Learned estimates of DFT results for real and hypothetical materials (not simulated directly)

compound  symmetry  system  method  result
Sc5RuGe3  P63/mcm  neutral Ru vacancy, Ru-rich  ML-DFT-r2SCAN  defect formation energy without geometry optimisation 1.14 eV
TlBeScSe3  Cmcm  -  ML-r2SCAN shifted to the HSE06 gap  predicted onset–gap separation (E_onset − E_gap) 0.343 eV
SrMgNiAl  Amm2  -  ML-DFT-r2SCAN  resistivity × MFP along the best axis 13.0 ×10⁻¹⁶ Ω m²
NiPt14Zn  Amm2  -  ML-DFT-r2SCAN  spin-orbit-corrected cohesive energy E_coh 4.95 eV per atom
YTi2Fe2Pd  I4/mcm  -  ML-DFT-r2SCAN  single-crystal elastic constant C33 150 GPa
Bi4Nb2O11  P-1  -  ML-DFT-r2SCAN  polaron binding energy E_pol (electron) 240 meV
Y2Mg2AlPd  R-3m  -  ML-DFT-r2SCAN  ρλ 17.6 ×10⁻¹⁶ Ω m²
ordered In1.5Al0.5S3  Cmc21  -  ML-DFT-HSE06  below-bandgap Fresnel reflectance 0.177